Neural-network predictions for real and hypothetical materials.

ML-DFT (r2SCAN) run on Pd3Zr2Al3 (Immm) finished: ωp = 3.91 eV